Surrogate-model predictions for real and hypothetical materials (not first-principles results).

WRh3 (P63/mmc) by ML-DFT (r2SCAN) => volume-normalised absorption cross-section of a small spherical particle in water over 400–700 nm 5.65 μm²/μm³
Y2In5Ga (Pbam) by ML-DFT (r2SCAN) => ρλ along the worst axis 14.8 ×10⁻¹⁶ Ω m²